Estimates, from a fitted model

# ML-estimated thermal conductivity [W m⁻¹ K⁻¹]; ML-estimated enthalpy of formation ΔH_f [eV/atom]; ML-estimated melting point [K]; ML-estimated bulk modulus [GPa]
NdSbSe2O: 1.47, -1.73, 1328, 61
SrY2S4: 2.23, -2.44, 1942, 68
Na4LiFeP2S9: 1.27, -0.99, 912, 30.7
Cs2ZnAlF7: 1.20, -3.32, 1006, 37.6
Sr3CeO5: 2.39, -3.35, 2141, 91